Predictions of a model fitted to DFT (not simulated directly):

Calculations on hexagonal WC(10-10) deposited on trigonal B2O3(01-11) with ML-r²SCAN+rVV10 with HSE06 band edges (remark: this method failed a lab check) yield a ΦBn of 4.30 eV.
Calculations on Ni9InGa2 (space group P4/mmm) with ML-DFT (PBEsol) yield a bulk modulus K of 200 GPa.
Calculations on a-(Al2O3)0.519(MgO)0.279(SiO2)0.171(Sc2O3)0.031 with ML-hybrid DFT (HSE06) (remark: a learned potential made the glass) yield an estimated E_gap (incl. tail states) of 5.20 eV.
With an ML model of the study of adsorption in HSE06 (starting from r²SCAN's structures), we obtain for BaLiO2 (11-24) (space group P63/mmc) a HSE06 adsorption energy of H of -1.26 eV.
Calculations on YPdO2(BO3) (space group Pnna) with ML-r²SCAN+U yield an E_form of -2.29 eV atom⁻¹.
Calculations on an Y/AlN(0001) stack with ML-DFT (r2SCAN) yield an interfacial energy of 0.17 J/m².
With ML-r²SCAN+rVV10, we obtain for orthorhombic Cu2SnTe3(010) deposited on tetragonal Ga2AsP(001) [zincblende (100)] (remark: this method failed a lab check) a work of separation of 0.79 J/m².
With ML-r²SCAN+rVV10, we obtain for SrHo2Se4 (space group Pmmn) a mh* of 0.72 m_e.